Properties predicted by machine learning.

ML-r²SCAN predicts that YCu4P2 [P42/mnm] has a phonon-limited resistivity at 300 K of 17.9 μΩ cm.

ML-GGA-PBEsol predicts that SeAl2 [Fd-3m] has a phonon-limited resistivity at 300 K of 23.9 μΩ cm.

ML-GGA-PBEsol predicts that WCu3 [P63/mmc] has a phonon-limited resistivity at 300 K of 15.0 μΩ cm.

ML-GGA-PBEsol predicts that GdPd [Cmcm] has a phonon-limited resistivity at 300 K of 18.3 μΩ cm.

ML-r²SCAN predicts that Tb3Ga8Ni2Pd3Au [R3m] has a phonon-limited resistivity at 300 K of 29.6 μΩ cm.

ML-GGA-PBEsol gives LiRhGa2 [Fm-3m] a phonon-limited resistivity at 300 K of 11.2 μΩ cm.

ML-r²SCAN gives Na3InO [Pm-3m] a phonon-limited resistivity at 300 K of 27.7 μΩ cm.

ML-r²SCAN gives LiCaCu2Sn2 [P-3m1] a phonon-limited resistivity at 300 K of 14.7 μΩ cm.

ML-GGA-PBEsol gives Ti2NbSn [P4/mmm] a phonon-limited resistivity at 300 K of 33.7 μΩ cm.

ML-PBEsol+SOC gives YZnAl2 [P4/nmm] a phonon-limited resistivity at 300 K of 18.3 μΩ cm.

ML-r²SCAN predicts that W2Bi [Pbcn] has a phonon-limited resistivity at 300 K of 45.5 μΩ cm.

ML-r²SCAN gives TiScC2 [Amm2] a phonon-limited resistivity at 300 K of 27.2 μΩ cm.

ML-PBEsol+SOC predicts that Mg2Zr3Ge3N2 [I4/m] has a phonon-limited resistivity at 300 K of 45.8 μΩ cm.

ML-GGA-PBEsol predicts that Zr5Ag2C3 [R-3m] has a phonon-limited resistivity at 300 K of 54 μΩ cm.

ML-r²SCAN predicts that Rh2NbSi [P4/mmm] has a phonon-limited resistivity at 300 K of 15.1 μΩ cm.

ML-r²SCAN predicts that Cs8K4Sr3Ru2O9 [I4/mmm] has a phonon-limited resistivity at 300 K of 58 μΩ cm.

ML-r²SCAN gives Ta4GaGe12 [R-3m] a phonon-limited resistivity at 300 K of 70 μΩ cm.

ML-r²SCAN gives Ho2OsB6 [Pmmm] a phonon-limited resistivity at 300 K of 33.7 μΩ cm.

ML-r²SCAN gives Y22Zn22Si14Pd2Pt7 [R3m] a phonon-limited resistivity at 300 K of 91 μΩ cm.

ML-PBEsol+SOC gives Sr2Zr2InAu9 [I4mm] a phonon-limited resistivity at 300 K of 34.2 μΩ cm.

ML-r²SCAN predicts that K2Ag5Cl [P-3m1] has a phonon-limited resistivity at 300 K of 14.1 μΩ cm.

ML-r²SCAN predicts that CuGaRhO4 [P4122] has a phonon-limited resistivity at 300 K of 120 μΩ cm.

ML-r²SCAN predicts that Ti2W2Au2C3 [P-3m1] has a phonon-limited resistivity at 300 K of 29.2 μΩ cm.

ML-PBEsol+SOC gives Mg3Zr4Hg3Pt6 [Cm] a phonon-limited resistivity at 300 K of 55 μΩ cm.

ML-r²SCAN gives MoRhSn [Cmcm] a phonon-limited resistivity at 300 K of 41.2 μΩ cm.

ML-r²SCAN predicts that DyRhGe5 [P4/mmm] has a phonon-limited resistivity at 300 K of 35.3 μΩ cm.

ML-GGA-PBEsol gives Li2EuMg2Ge2 [R-3m] a phonon-limited resistivity at 300 K of 41.8 μΩ cm.

ML-r²SCAN gives ScTc2 [P63/mmc] a phonon-limited resistivity at 300 K of 75 μΩ cm.

ML-r²SCAN gives Nb2InC [R3m] a phonon-limited resistivity at 300 K of 19.8 μΩ cm.

ML-r²SCAN predicts that Zr4CuP [P4/mcc] has a phonon-limited resistivity at 300 K of 66 μΩ cm.

ML-GGA-PBEsol predicts that Sn4BiS3 [Pm-3m] has a phonon-limited resistivity at 300 K of 44.2 μΩ cm.

ML-PBEsol+SOC gives Hf5ThSn4Au2 [P2] a phonon-limited resistivity at 300 K of 63 μΩ cm.